Estimates for ideal, clean interfaces

## Sn2S3 (001) (Pnma)/SnTe (111) (Fm-3m) stack
ML-predicted r2SCAN+rVV10 results
work of separation: 0.3 J/m2

## LaNi2 (100) (Fd-3m)/AlAs (100) (F-43m) stack
ML-predicted r2SCAN+rVV10 results
remark: this method failed a lab check: work of separation
work of separation: 2.5 J/m2

## Fm-3m ScSb(100) on C2/m NbSb2(001)
ML-predicted r2SCAN+rVV10 results
work of separation: 1.6 J/m2

## DyH2 (110) (Fm-3m)/ScNbO4 (110) (P2/c) stack
ML-predicted r2SCAN+rVV10 results
remark: this method failed a lab check: work of separation
work of separation: 2.2 J/m2

## Rh (111) (Fm-3m)/MoSi2 (001) (I4/mmm) stack
ML-predicted r2SCAN+rVV10 results
work of separation: 5.1 J/m2

## FeRh (100) (Pm-3m)/TaN (10-11) (P-6m2) stack
ML-predicted r2SCAN+rVV10 results
work of separation: 4.1 J/m2

## Cmcm ScGe(001) on Cmc21 Gd3GaO6(110)
ML-predicted r2SCAN+rVV10 results
remark: this method failed a lab check: work of separation
work of separation: 1.5 J/m2

## Cmcm ScGe2(010) on Pm-3m TmTl(110)
ML-predicted r2SCAN+rVV10 results
work of separation: 2.2 J/m2

## LaZn5 (11-21) (P6/mmm)/TaSi2 (10-11) (P6_422) stack
ML-predicted r2SCAN+rVV10 results
work of separation: 2.6 J/m2

## Ti5Se4 (110) (I4/m)/Pd (111) (Fm-3m) stack
ML-predicted r2SCAN+rVV10 results
work of separation: 2.4 J/m2

## K (111) (Im-3m)/AgScSe2 (10-10) (P-3m1) stack
ML-predicted r2SCAN+rVV10 results
remark: this method failed a lab check: work of separation
work of separation: 0.8 J/m2

## P63/mmc YCuO2(10-10) on I41/a BaWO4(101)
ML-predicted r2SCAN+rVV10 results
work of separation: 0.6 J/m2

## Cr2AlC (0001) (P6_3/mmc)/Hf3Al3C5 (0001) (P6_3/mmc) stack
ML-predicted r2SCAN+rVV10 results
work of separation: 3.8 J/m2

## P-3m1 MgI2(01-11) on P-3m1 SrZn2P2(10-11)
ML-predicted r2SCAN+rVV10 results
work of separation: 0.5 J/m2

## Sr2Nb5O9 (001) (P4/mmm)/Pt2Si (112) (I4/mmm) stack
ML-predicted r2SCAN+rVV10 results
work of separation: 1.8 J/m2

## Lu (10-10) (P6_3/mmc)/TaN (10-10) (P-6m2) stack
ML-predicted r2SCAN+rVV10 results
work of separation: 3.5 J/m2